Machine-learning estimates, not calculations

We ran ML-estimated r²SCAN+rVV10 on V₈N(100) deposited on Mo₃B₂(100) and found that its work of separation (WoS) is 5.7 J/m^2.
When Nb₃Pt(111) deposited on CoSi₂(111) is calculated with ML-estimated r²SCAN+rVV10, the work of separation (WoS) is 4.4 J/m^2.
We ran ML-estimated r²SCAN+rVV10 on InBi(001) deposited on Ti₅Al₂C₃(0001) and found that its work of separation (WoS) is 2.6 J/m^2.
We ran ML-estimated r²SCAN+rVV10 on TaSi₂(0001) deposited on AuSn(0001) and found that its work of separation (WoS) is 2.8 J/m^2.
We ran ML-estimated r²SCAN+rVV10 on VNi₃(101) deposited on TiSi₂(001) [Fddd] and found that its work of separation (WoS) is 4.6 J/m^2.
We ran ML-estimated r²SCAN+rVV10 on Cmcm TaB(010) on P-6m2 WC(10-10) and found that its work of separation (WoS) is 5.7 J/m^2.
When Pd₅B₂(100) deposited on YOF(0001) is calculated with ML-estimated r²SCAN+rVV10 (remark: this method failed a lab check: work of separation), the work of separation (WoS) is 0.6 J/m^2.
We ran ML-estimated r²SCAN+rVV10 on ThGe(100) deposited on TaRu(101) and found that its work of separation (WoS) is 3.1 J/m^2.
We ran ML-estimated r²SCAN+rVV10 on ZrTe(101̄1) deposited on AgInS₂(101) (remark: this method failed a lab check: work of separation) and found that its work of separation (WoS) is 2 J/m^2.
When Y₃Ge₅(001) deposited on PrHg(110) is calculated with ML-estimated r²SCAN+rVV10, the work of separation (WoS) is 1.8 J/m^2.
We ran ML-estimated r²SCAN+rVV10 on TiRu(111) deposited on Sb(011̄5) and found that its work of separation (WoS) is 3.7 J/m^2.
We ran ML-estimated r²SCAN+rVV10 on SiO₂(100) [P4₁2₁2] deposited on RbHoSe₂(101̄1) and found that its work of separation (WoS) is 1.6 J/m^2.